Neural-network predictions for known or invented materials (not calculations):

Crystal	Space group	Functional	Shear modulus [GPa]
orthorhombic K3Tl4Te4 (potassium thallium telluride)	Immm	ML-DFT-PBEsol	6.9
tetragonal EuBi2O4I	P4/mmm	ML-DFT-r2SCAN	37.8